Machine-learning estimates, not calculations

a film of LaSn3 (111) [Pm-3m] on HfGeO4 (001) [I4_1/a] was studied in surrogate r2SCAN+rVV10 (remark: this method failed a lab check: work of separation), where its work of separation equals 0.66 J/m^2.
Within surrogate r2SCAN+rVV10, a film of MoC (10-10) [P-6m2] on ZrW2 (110) [Fd-3m] is found to have a work of separation of 5.34 J/m^2.
Within surrogate r2SCAN+rVV10, a film of Pt2B (0001) [P6_3/mmc] on Ga2Se3 (010) [Cc] (remark: this method failed a lab check: work of separation) is found to have a work of separation of 1.67 J/m^2.
Within surrogate r2SCAN+rVV10, the Be (0001)/Sc-terminated ScB2 (0001) interface (remark: this method has passed no lab check, and failed one on pairs that react) is found to have a work of separation of 3.23 J/m^2.
a film of W (110) [Pm-3n] on AgSbF6 (110) [Ia-3] was studied in surrogate r2SCAN+rVV10 (remark: this method failed a lab check: work of separation), where its work of separation equals 3.32 J/m^2.
I4/mmm NbPd3(112) on Fm-3m Ir(110) was studied in surrogate r2SCAN+rVV10, where its work of separation equals 4.81 J/m^2.
a film of CuAu (110) [P4/mmm] on YVO4 (110) [I4_1/amd] was studied in surrogate r2SCAN+rVV10 (remark: this method failed a lab check: work of separation), where its work of separation equals 0.77 J/m^2.
Within surrogate r2SCAN+rVV10, a film of V2AlC (0001) [P6_3/mmc] on MoP (10-11) [P-6m2] is found to have a work of separation of 5.06 J/m^2.